# Properties predicted by machine learning for materials that may not exist

Task: estimate the ML-HSE06 with spin–orbit coupling result for Al0.375Ga0.625As/Al0.5Ga0.5As0.875Sb0.125 on Si0.5Ge0.5(001) (remark: this method failed a lab check).
Answer: electron barrier from the first layer into the second 0.0 eV

Task: estimate the ML-HSE06 with spin–orbit coupling result for the Al$_{0.25}$Ga$_{0.75}$As$_{0.6875}$P$_{0.3125}$/GaAs$_{0.875}$P$_{0.125}$ interface, pseudomorphic on Ge(110) (remark: this method failed a lab check).
Answer: electron barrier from the first layer into the second -0.2 eV

Task: estimate the ML-HSE06 with spin–orbit coupling result for the Si$_{0.03125}$Ge$_{0.96875}$/Si$_{0.5625}$Ge$_{0.4375}$ interface, pseudomorphic on Si$_{0.25}$Ge$_{0.75}$(001) (remark: this method failed a lab check).
Answer: electron barrier from the first layer into the second -0.4 eV

Task: estimate the ML-HSE06 with spin–orbit coupling result for the GaAs$_{0.875}$P$_{0.125}$/In$_{0.25}$Ga$_{0.75}$P interface, pseudomorphic on AlAs(001) (remark: this method failed a lab check).
Answer: electron barrier from the first layer into the second 0.2 eV

Q: What does ML-HSE06 with spin–orbit coupling give for the In$_{0.3125}$Al$_{0.6875}$As$_{0.3125}$Sb$_{0.6875}$/InAs interface, pseudomorphic on InAs(001) (remark: this method failed a lab check)?
A: The electron barrier from the first layer into the second is -1.3 eV.

Task: estimate the ML-HSE06 with spin–orbit coupling result for Al0.4375Ga0.5625As/In0.1875Ga0.8125As0.5625P0.4375 on InP0.9375Sb0.0625(110) (remark: this method failed a lab check).
Answer: electron barrier from the first layer into the second -0.3 eV

Q: What does ML-HSE06 with spin–orbit coupling give for the Zn$_{0.4375}$Cd$_{0.5625}$Se/AlAs$_{0.3125}$Sb$_{0.6875}$ interface, pseudomorphic on In$_{0.25}$Al$_{0.75}$Sb(001) (remark: this method failed a lab check)?
A: The electron barrier from the first layer into the second is 0.8 eV.

Q: What does ML-HSE06 with spin–orbit coupling give for the AlAs$_{0.125}$Sb$_{0.875}$/InP interface, pseudomorphic on InP(001) (remark: this method failed a lab check)?
A: The electron barrier from the first layer into the second is -0.6 eV.

Task: estimate the ML-HSE06 with spin–orbit coupling result for the Al$_{0.125}$Ga$_{0.875}$As$_{0.625}$P$_{0.375}$/Al$_{0.1875}$Ga$_{0.8125}$As interface, pseudomorphic on GaAs(110) (remark: this method failed a lab check).
Answer: electron barrier from the first layer into the second -0.1 eV

Q: What does ML-HSE06 with spin–orbit coupling give for the AlSb/In$_{0.125}$Al$_{0.3125}$Ga$_{0.5625}$Sb interface, pseudomorphic on GaSb(001) (remark: this method failed a lab check)?
A: The electron barrier from the first layer into the second is -0.2 eV.

Task: estimate the ML-HSE06 with spin–orbit coupling result for the In$_{0.6875}$Ga$_{0.3125}$As$_{0.4375}$P$_{0.5625}$/In$_{0.9375}$Ga$_{0.0625}$As$_{0.25}$P$_{0.75}$ interface, pseudomorphic on InP(001) (remark: this method failed a lab check).
Answer: electron barrier from the first layer into the second 0.0 eV

Task: estimate the ML-HSE06 with spin–orbit coupling result for the In$_{0.5625}$Ga$_{0.4375}$As/MgSe interface, pseudomorphic on InP(001) (remark: this method failed a lab check).
Answer: electron barrier from the first layer into the second 1.1 eV